Surrogate-model predictions

compound & functional & remark & W_sep [J/m²] \\
\hline
Gd2Ti2O7(100) [Fd-3m] on top of Ba2ZnBi2(010) [Ibam] & ML-estimated r2SCAN+rVV10 & - & 1.03 \\
Fm-3m Pt(111) on F-43m BeSe(111)A & ML-estimated r2SCAN+rVV10 & this method failed a lab check: work of separation & 1.59 \\
TaN(100) [Fm-3m] on top of FeNi3(100) [Pm-3m] & ML-estimated r2SCAN+rVV10 & - & 3.46 \\
C2 Ni5Ge3(100) on F-43m YNiSb(110) & ML-estimated r2SCAN+rVV10 & this method failed a lab check: work of separation & 2.6 \\
NbGa3(101) [I4/mmm] on top of MoS2(0001) [R3m] & ML-estimated r2SCAN+rVV10 & this method failed a lab check: work of separation & 0.51 \\
TbZn(111) [Pm-3m] on top of PrH2(111) [Fm-3m] & ML-estimated r2SCAN+rVV10 & - & 1.86 \\
Pa-3 PdSb2(100) on P-3m1 La2O3(0001) & ML-estimated r2SCAN+rVV10 & this method failed a lab check: work of separation & 0.47 \\
Pm-3m LaSn3(100) on I4/mcm Pt3Ge(101) & ML-estimated r2SCAN+rVV10 & - & 2.64 \\
R-3m LiPb(11-20) on P6/mmm ScB2(10-11) & ML-estimated r2SCAN+rVV10 & - & 1.68 \\
Ni3Sn4(001) [C2/m] on top of Fe(111) [Im-3m] & ML-estimated r2SCAN+rVV10 & - & 3.02 \\
Na3OCl(110) [Pm-3m] on top of LiTa3O8(110) [C2/c] & ML-estimated r2SCAN+rVV10 & - & 0.63 \\
RuB2(001) [Pmmn] on top of VB2(10-12) [P6/mmm] & ML-estimated r2SCAN+rVV10 & - & 4.16 \\